{"compound": "Ca6SbP3", "space_group": "P21/c, No. 14", "method": "ML-r²SCAN+rVV10", "mean electron mass [m_e]": 0.6}
{"compound": "CsBaF3", "space_group": "Pnma, No. 62", "method": "ML-DFT-r2SCAN", "mean electron mass [m_e]": 0.5}
{"compound": "Sr3Ca2Si2N6", "space_group": "C2/c, No. 15", "method": "ML-DFT-r2SCAN", "mean electron mass [m_e]": 0.5}
{"compound": "Li2BiSmTe4", "space_group": "P2/m, No. 10", "method": "ML-r²SCAN+rVV10", "mean electron mass [m_e]": 0.4}
{"compound": "YBi3S6", "space_group": "R-3, No. 148", "method": "ML-DFT-r2SCAN", "mean electron mass [m_e]": 0.7}
{"compound": "ZnAgZr2F11", "space_group": "I41/a, No. 88", "method": "ML-DFT-r2SCAN", "mean electron mass [m_e]": 8}
{"compound": "Sc(CrF4)3", "space_group": "P63/m, No. 176", "method": "ML-DFT-r2SCAN", "mean electron mass [m_e]": 5}
{"compound": "GaAlTe2", "space_group": "P-6m2, No. 187", "method": "ML-HSE06 with spin-orbit coupling where it matters, over all directions", "mean electron mass [m_e]": 0.4}
{"compound": "Pu6Ag3Pb2O28", "space_group": "P1, No. 1", "method": "ML-DFT-r2SCAN", "mean electron mass [m_e]": 9}
{"compound": "Sr2ZnO3", "space_group": "P321", "method": "ML-r²SCAN+rVV10", "mean electron mass [m_e]": 0.4}
{"compound": "HPS2", "space_group": "Pna21", "method": "ML-r²SCAN+rVV10", "mean electron mass [m_e]": 1.3}
{"compound": "Li6IO8Br", "space_group": "Fm-3m, No. 225", "method": "ML-DFT-r2SCAN", "mean electron mass [m_e]": 0.6}
{"compound": "BiCdSe2I", "space_group": "C2/m, No. 12", "method": "ML-r²SCAN+rVV10", "mean electron mass [m_e]": 0.3}
{"compound": "N7H4Ag3S", "space_group": "P21/c, No. 14", "method": "ML-r²SCAN+rVV10", "mean electron mass [m_e]": 0.9}
{"compound": "K2CdSiO4", "space_group": "I-4, No. 82", "method": "ML-DFT-r2SCAN", "mean electron mass [m_e]": 0.5}
{"compound": "C20H8F6O6", "space_group": "P-1, No. 2", "method": "ML-r²SCAN+rVV10", "mean electron mass [m_e]": 5}
{"compound": "V10SnAs6P2O35", "space_group": "P-1, No. 2", "method": "ML-r²SCAN+U", "mean electron mass [m_e]": 14}
{"compound": "K2BiBr5", "space_group": "Fd-3, No. 203", "method": "ML-r²SCAN+rVV10", "mean electron mass [m_e]": 1.0}
{"compound": "NaMoRe2O6", "space_group": "P-1, No. 2", "method": "ML-DFT-r2SCAN", "mean electron mass [m_e]": 4}
{"compound": "H15C7N9Cl3O2F", "space_group": "P-1, No. 2", "method": "ML-r²SCAN+rVV10", "mean electron mass [m_e]": 7}
{"compound": "Ca2ZnSbP", "space_group": "Cmc21, No. 36", "method": "ML-r²SCAN+rVV10", "mean electron mass [m_e]": 0.4}
{"compound": "C15H13N3O4", "space_group": "P21, No. 4", "method": "ML-r²SCAN+rVV10", "mean electron mass [m_e]": 10}
{"compound": "Cs2AgCa2Cl7", "space_group": "I4/mmm, No. 139", "method": "ML-r²SCAN+rVV10", "mean electron mass [m_e]": 0.5}
{"compound": "Dy3ErCo4O12", "space_group": "P-1", "method": "ML-r²SCAN+U", "mean electron mass [m_e]": 1.5}